Machine-learning estimates, not calculations

With ML-r²SCAN+rVV10, we obtain for InNbO4(110) on a TeO3(01-12) substrate an interface separation energy of 1.58 J/m^2.
Calculations on Ti(10-10) on a Sr4As2O(001) substrate with ML-r²SCAN+rVV10 (remark: this method failed a lab check: work of separation) yield an interface separation energy of 1.84 J/m^2.
With ML-r²SCAN+rVV10, we obtain for LaNi2(100) on a Pb(100) substrate an interface separation energy of 1.82 J/m^2.
With ML-r²SCAN+rVV10, we obtain for Pnma SrZnO2(001) on P63/mmc K3As(0001) an interface separation energy of 0.54 J/m^2.